- Hf4ZrN6 (Cmcm): ML-r2SCAN meta-GGA K_0 246 GPa
- amorphous La0.8Ti0.2O1.6 on Si: ML-r2SCAN with hybrid band edges (remark: a learned potential made the glass; this method failed a lab check) ΔE_c (La0.8Ti0.2O1.6 relative to Si) 1.84 eV
- Re (0001) on top of Sn-ended orthorhombic perovskite-type SrSnO3 (010): ML-r2SCAN+rVV10 with HSE06 band edges Φ_Bn 0.72 eV
- a-HfO2 covered by crystalline Al3Ag: ML-r2SCAN meta-GGA (remark: a learned potential made the glass) work of separation W_sep without relaxation 2.02 J/m²
- Zr3PtAl (Pnma), (100) surface: ML-r2SCAN+rVV10 work function 3.64 eV
- Si3MoCr8 (P3m1): ML-r2SCAN meta-GGA K_0 235 GPa
- Cs2ZrO3 (Pnnm): ML-r2SCAN meta-GGA clamped-ion dielectric permittivity ε(∞) 3.20
- Sm3Zn16In (Pnma): ML-r2SCAN meta-GGA intrinsic resistivity at 300 K 32.5 uOhm cm